Surrogate-model predictions

ML-predicted r2SCAN+rVV10 run on cubic ZrN(100) on a trigonal Ta2C(0001) substrate finished: work of interfacial separation = 2.77 J m-2
ML-predicted r2SCAN+rVV10 run on hexagonal AlB2(10-11) on a hexagonal YGa2(0001) substrate finished: work of interfacial separation = 2.58 J m-2
ML-predicted r2SCAN+rVV10 run on mullite-type Bi2Al4O9(100) on a trigonal SrZn2As2(10-11) substrate finished: work of interfacial separation = 0.31 J m-2
ML-predicted r2SCAN+rVV10 run on zinc-blende BN(110) on a vacancy-ordered double perovskite Cs2ZrCl6(100) substrate finished: work of interfacial separation = 0.21 J m-2
ML-predicted r2SCAN+rVV10 run on pyrochlore Bi2Ru2O7(100) on a cubic NaF(100) substrate (remark: this method failed a lab check: work of separation) finished: work of interfacial separation = 0.56 J m-2
ML-predicted r2SCAN+rVV10 run on tetragonal FePt(101) on a cubic antiperovskite Na3OCl(110) substrate (remark: this method failed a lab check: work of separation) finished: work of interfacial separation = 0.58 J m-2
ML-predicted r2SCAN+rVV10 run on hexagonal Hf(0001) on a hexagonal Ru(10-10) substrate finished: work of interfacial separation = 5.95 J m-2
ML-predicted r2SCAN+rVV10 run on trigonal Ag2F(10-10) on a tetragonal Fe2B(101) substrate finished: work of interfacial separation = 1.89 J m-2
ML-predicted r2SCAN+rVV10 run on α-V3S(101) on a δ-TaNi3(100) substrate finished: work of interfacial separation = 3.79 J m-2
ML-predicted r2SCAN+rVV10 run on tetragonal ZrAl3(001) on an inverse perovskite Ti3AlN(110) substrate finished: work of interfacial separation = 3.27 J m-2
ML-predicted r2SCAN+rVV10 run on Pnma SrZnO2(001) on Cmc21 Ag5SbS4(010) finished: work of interfacial separation = 1.02 J m-2
ML-predicted r2SCAN+rVV10 run on I4/m Ti5Te4(100) on Pm-3m YZn(100) finished: work of interfacial separation = 1.5 J m-2
ML-predicted r2SCAN+rVV10 run on Pnma YScO3(100) on Cc Ga2Se3(010) finished: work of interfacial separation = 1.12 J m-2
ML-predicted r2SCAN+rVV10 run on L12 VRh3(110) on an orthorhombic perovskite GdGaO3(100) substrate (remark: this method failed a lab check: work of separation) finished: work of interfacial separation = 2.9 J m-2
ML-predicted r2SCAN+rVV10 run on monoclinic HfTe3(001) on an orthorhombic CaH2(011) substrate (remark: this method failed a lab check: work of separation) finished: work of interfacial separation = 0.47 J m-2
ML-predicted r2SCAN+rVV10 run on cubic Ti2C(100) on an orthorhombic V3B4(001) substrate finished: work of interfacial separation = 6.23 J m-2